Properties predicted by machine learning for known or invented materials (not simulated directly):

Task: estimate the ML-r²SCAN+rVV10 with HSE06 band edges result for 1L BiOCl contacted by TiN(110) (remark: this method failed a lab check).
Answer: electron barrier -0.41 eV

Task: estimate the ML-r²SCAN+rVV10 with HSE06 band edges result for 1L MoSSe (Se side down) contacted by TiSe2 (remark: this method failed a lab check).
Answer: electron barrier 1.67 eV

Q: What does ML-r²SCAN+rVV10 with HSE06 band edges give for 1L Bi2Te3 contacted by In(001) (remark: this method failed a lab check)?
A: The electron barrier is -0.75 eV.

Task: estimate the ML-r²SCAN+rVV10 with HSE06 band edges result for monolayer BiOCl on Pb(100) (remark: this method failed a lab check).
Answer: electron barrier -0.30 eV

Task: estimate the ML-r²SCAN+rVV10 with HSE06 band edges result for 1L ZrS3 contacted by TiN(110) (remark: this method failed a lab check).
Answer: electron barrier 0.20 eV

Task: estimate the ML-r²SCAN+rVV10 with HSE06 band edges result for monolayer PtTe2 on Re(10-10) (remark: this method failed a lab check).
Answer: electron barrier 1.15 eV

Task: estimate the ML-r²SCAN+rVV10 with HSE06 band edges result for 1L HfS2 contacted by VN(100) (remark: this method failed a lab check).
Answer: electron barrier 0.26 eV

Task: estimate the ML-r²SCAN+rVV10 with HSE06 band edges result for 1L MoS2 contacted by Cu(110) (remark: this method failed a lab check).
Answer: electron barrier 0.49 eV

Task: estimate the ML-r²SCAN+rVV10 with HSE06 band edges result for 1L WSSe (S side down) contacted by Zr(0001) (remark: this method failed a lab check).
Answer: electron barrier 0.70 eV

Q: What does ML-r²SCAN+rVV10 with HSE06 band edges give for 1L GaSe contacted by Re(10-10) (remark: this method failed a lab check)?
A: The electron barrier is 1.12 eV.

Task: estimate the ML-r²SCAN+rVV10 with HSE06 band edges result for 1L BiOBr contacted by NiSi2(111) (remark: this method failed a lab check).
Answer: electron barrier -0.22 eV

Q: What does ML-r²SCAN+rVV10 with HSE06 band edges give for monolayer SnS on HfSiS (remark: this method failed a lab check)?
A: The electron barrier is 1.60 eV.

Q: What does ML-r²SCAN+rVV10 with HSE06 band edges give for 1L WSe2 contacted by Fe(100) (remark: this method failed a lab check)?
A: The electron barrier is 0.50 eV.

Task: estimate the ML-r²SCAN+rVV10 with HSE06 band edges result for 1L MoTe2 contacted by Tl(0001) (remark: this method failed a lab check).
Answer: electron barrier 0.35 eV

Task: estimate the ML-r²SCAN+rVV10 with HSE06 band edges result for 1L WSe2 contacted by Nb2CS2 (remark: this method failed a lab check).
Answer: electron barrier 1.85 eV

Task: estimate the ML-r²SCAN+rVV10 with HSE06 band edges result for 1L MoSSe (S side down) contacted by Ir(110) (remark: this method failed a lab check).
Answer: electron barrier 0.74 eV

Task: estimate the ML-r²SCAN+rVV10 with HSE06 band edges result for 1L GaS contacted by MoSi2(110) (remark: this method failed a lab check).
Answer: electron barrier 0.54 eV

Task: estimate the ML-r²SCAN+rVV10 with HSE06 band edges result for monolayer MoTe2 on Nb(110) (remark: this method failed a lab check).
Answer: electron barrier 0.62 eV

Q: What does ML-r²SCAN+rVV10 with HSE06 band edges give for monolayer HfS2 on NiSi2(111) (remark: this method failed a lab check)?
A: The electron barrier is 0.35 eV.

Task: estimate the ML-r²SCAN+rVV10 with HSE06 band edges result for 1L h-BN contacted by AuIn2(111) (remark: this method failed a lab check).
Answer: electron barrier 2.69 eV

Task: estimate the ML-r²SCAN+rVV10 with HSE06 band edges result for 1L GeS contacted by Cd(0001) (remark: this method failed a lab check).
Answer: electron barrier 0.75 eV

Task: estimate the ML-r²SCAN+rVV10 with HSE06 band edges result for 1L ZrS2 contacted by ZrSiSe (remark: this method failed a lab check).
Answer: electron barrier 0.28 eV

Q: What does ML-r²SCAN+rVV10 with HSE06 band edges give for 1L SnS2 contacted by Mg(0001) (remark: this method failed a lab check)?
A: The electron barrier is 0.50 eV.

Q: What does ML-r²SCAN+rVV10 with HSE06 band edges give for 1L SnO contacted by Nb(100) (remark: this method failed a lab check)?
A: The electron barrier is 1.91 eV.